Machine-learning estimates, not calculations

{"compound": "wurtzite GaN", "system": "nearest-neighbor pair of a V_Ga vacancy and a Si_Ga substitution", "method": "surrogate HSE06", "pair binding energy for a Fermi level at the conduction band's bottom [eV]": 1.57}
{"compound": "monoclinic HfO2", "space_group": "P21/c", "system": "first-neighbour pair formed by one Cu atom in an interstitial position and Al on the Hf sublattice", "method": "estimated HSE06", "remark": "shallow levels aren't counted", "(+1/0) level measured from the valence band maximum [eV]": 2.87}
{"compound": "sapphire (Al2O3)", "system": "single Ca atom replacing Al immediately neighbouring substitutional Hf on the Al site", "method": "ML-estimated HSE06", "remark": "shallow levels aren't counted", "thermodynamic charge transition level (-1/-2) from the valence band [eV]": 7.75}
{"compound": "3C-SiC", "space_group": "F-43m", "system": "first-neighbour pair formed by a vacant Si site and Sb at a site normally held by C", "method": "ML-HSE06", "binding energy (positive if they attract) (Sb_C(+1) + v_Si(-1) + e⁻ → Sb_C–v_Si(-1)) [eV]": 4.46}
{"compound": "monoclinic ZrO2", "space_group": "P21/c", "system": "Na in place of one Zr atom beside N replacing an O atom", "method": "ML-predicted HSE06", "remark": "shallow levels aren't counted", "-1/-2 level, VBM-referenced [eV]": 2.64}
{"compound": "bixbyite Y2O3", "system": "single Ti atom replacing Y as a nearest neighbour of the H_i defect", "method": "ML-estimated HSE06", "remark": "shallow levels aren't counted", "depth of the +2/0 level below the CBM [eV]": 2.45}
{"compound": "SrTiO3", "space_group": "I4/mcm", "system": "Zn atom at an interstitial site carrying total charge +3, tetragonal", "method": "ML-estimated r2SCAN", "migration barrier [eV]": 1.48}
{"compound": "diamond cubic Si", "space_group": "Fd-3m", "system": "one P atom in place of a host Si atom as a nearest neighbour of substitutional Ga on the Si site", "method": "ML-predicted HSE06", "binding energy (positive if they attract) (between neutral defects) [eV]": 1.93}